interface between RhAs and ZnSe(110) / ML-r²SCAN with HSE06 band edges (remark: this method failed a lab check) / n-type barrier height 1.14 eV
interface between Hf₂Ga₃ and SiGe(001) / ML-r²SCAN with HSE06 band edges (remark: this method failed a lab check) / n-type barrier height 0.52 eV
interface between Zr and SiGe(110) / ML-r²SCAN with HSE06 band edges (remark: this method failed a lab check) / n-type barrier height 0.60 eV
interface between Ti and SiGe(110) / ML-r²SCAN with HSE06 band edges (remark: this method failed a lab check) / n-type barrier height 0.58 eV
interface between NbTe₂ and Si(110), with segregated Y / ML-r²SCAN with HSE06 band edges (remark: this method failed a lab check) / n-type barrier height 0.31 eV
interface between YSe and InGaP₂(110) / ML-r²SCAN with HSE06 band edges (remark: this method failed a lab check) / n-type barrier height 0.89 eV
interface between Er₅Si₃ and GaN(0001̄) / ML-r²SCAN with HSE06 band edges (remark: this method failed a lab check; 4f levels left out) / n-type barrier height 0.54 eV
ZrNi3 on GaAs(001) / ML-r²SCAN with HSE06 band edges (remark: this method failed a lab check) / n-type barrier height 0.54 eV
RhAs on H-terminated diamond(111) / ML-r²SCAN with HSE06 band edges (remark: this method failed a lab check) / n-type barrier height 4.80 eV
interface between Ni₂Si and AlGaN₂(101̄0) / ML-r²SCAN with HSE06 band edges (remark: this method failed a lab check) / n-type barrier height 1.79 eV
interface between Zr₅Te₄ and Cd₂SeTe(001) / ML-r²SCAN with HSE06 band edges (remark: this method failed a lab check) / n-type barrier height -0.06 eV
interface between YRh₅ and InAs(001) / ML-r²SCAN with HSE06 band edges (remark: this method failed a lab check) / n-type barrier height -0.45 eV